Compound; Space group; System; Theory; Remark; Result
MnMgLi₂O₄; P2/m, No. 10; -; ML-r2SCAN+U; -; ΔH_f -2.39 eV atom⁻¹
OsCa₂H₆; P1̄, No. 2; absolute temperature 300 K; ML-r2SCAN meta-GGA; -; κ_L (isotopically pure) 8.3 W/m-K
Ga₂ZnPt₄Mg; P3m1, No. 156; -; ML-r2SCAN meta-GGA; -; estimated bandgap 0.00 eV
HfRhTeAl; I4̄m2, No. 119; -; ML-r2SCAN meta-GGA; -; plasma energy 1.71 eV
monolayer SnO on IrTe2; -; -; ML-r2SCAN+rVV10 with HSE06 band edges; this method failed a lab check; electron Schottky barrier 2.26 eV
SnSc₂K₂S₆; P2/c, No. 13; -; ML-r2SCAN+rVV10; -; average linear thermal expansion coefficient at 300 K 15.6 ppm/K
AlMg₄Sr; Pmma, No. 51; -; ML-r2SCAN meta-GGA; -; bulk modulus 34.8 GPa
FeRuGa₂; Fm3̄m, No. 225; (311) surface; ML-r2SCAN meta-GGA; -; workfunction 4.41 eV
Y(0001) in contact with α-MoB-type MoB(110); -; -; ML-r2SCAN+rVV10; this method failed a lab check; interface separation energy 3.50 J/m²
amorphous Sn67Mg21Zn12 oxide; -; -; ML-r2SCAN+rVV10; a learned potential made the glass; formation energy per atom -1.93 eV atom⁻¹
1L-α-In₂Se₃ (tetrahedral In down) contacted by TaN(110); -; -; ML-r2SCAN+rVV10 with HSE06 band edges; this method failed a lab check; electron Schottky barrier 0.47 eV
junction between KTaO₃ and LaScO₃ grown on BaZr₀.₇₅Ti₀.₂₅O₃(001); -; -; an ML model of a dielectric-dependent hybrid+SOC; this method failed a lab check; barrier height for electrons going from KTaO₃ to LaScO₃ 2.41 eV
Sr₇ZrB₆O₁₈; R3̄, No. 148; Co_Zr; ML-HSE06 hybrid DFT; further charges may be stable; ε(-1/0) − E_v 0.98 eV
CsAs₈Ru₂Au; P2₁/c, No. 14; -; ML-r2SCAN meta-GGA; -; high-frequency dielectric constant 15.6
La₂O₂S(011̄1)/Ca₃WO₆(001) junction; -; -; ML-r2SCAN+rVV10; this method failed a lab check; work of separation per unit area 1.24 J/m²
Ho3Zn6Ge2; Im-3m; -; ML-r2SCAN meta-GGA; 4f levels left out; estimated bandgap 0.00 eV
1L-WS₂ contacted by HfN(100); -; -; ML-r2SCAN+rVV10 with HSE06 band edges; this method failed a lab check; electron Schottky barrier 0.29 eV
Nb6C5 on Si(110), with segregated Te; -; -; ML-r2SCAN meta-GGA; -; interfacial energy γ 1.10 J/m²
Sb₂Se₃(100) contacted by Hf(0001); -; -; ML-r2SCAN+rVV10 with HSE06 band edges; this method failed a lab check; electron Schottky barrier 0.57 eV
FeNiSb6; Pn-3; -; ML-r2SCAN meta-GGA; -; intrinsic resistivity at 300 K 56 uOhm cm
melt-quenched amorphous Ti–Lu–Zr–O (22 at.% Ti, 9.1 at.% Lu, 3.8 at.% Zr and 65.2 at.% O); -; -; ML-r2SCAN meta-GGA; a learned potential made the glass; ε(0) 24.4
Si₂PdPtS₆; P4₁, No. 76; -; ML-r2SCAN+rVV10; -; m_h 1.79 m_0
ZrSc₃N; P6₃/mmc, No. 194; nitrogen vacancy hopping, path: the easiest; ML-r2SCAN on a learned potential's paths; -; migration barrier E_m 2.69 eV
Pd₃Ta₃Sb₄; I4̄3d, No. 220; -; ML-r2SCAN meta-GGA; -; bulk modulus 146 GPa
junction between Si₀.₄₆₈₇₅Ge₀.₅₃₁₂₅ and In₀.₆₈₇₅Al₀.₃₁₂₅As grown on Ge(110); -; -; ML-HSE06+SOC; this method failed a lab check; barrier height for holes going from Si₀.₄₆₈₇₅Ge₀.₅₃₁₂₅ to In₀.₆₈₇₅Al₀.₃₁₂₅As 0.11 eV
C₂₂H₁₈; P1̄, No. 2; -; ML-r2SCAN meta-GGA; -; static relative permittivity 3.69
InKSe₂; P6₃/mmc, No. 194; -; ML-r2SCAN+rVV10; -; ΔH_f -1.07 eV atom⁻¹
InCrF6; Fm-3m; -; ML-HSE06 hybrid DFT; -; estimated bandgap 5.22 eV
Ni₂Si contact to In₂AsP(110); -; -; ML-r2SCAN with HSE06 band edges; this method failed a lab check; electron Schottky barrier -0.15 eV
melt-quenched amorphous Hf–Sn–Ti–O (18.3 at.% Hf, 11.7 at.% Sn, 3.3 at.% Ti and 66.7 at.% O); -; -; ML-r2SCAN+rVV10; a learned potential made the glass; formation energy per atom -3.00 eV atom⁻¹
Nb3P; Pm-3n; (100) surface; an ML model of the study of adsorption in HSE06+D4 (starting from r2SCAN's structures); -; energy change on sulfur adsorption using the HSE06 hybrid functional with Grimme's D4 dispersion -3.51 eV
ScIrGa2; P21/m; -; ML-r2SCAN meta-GGA; -; plasma energy 4.54 eV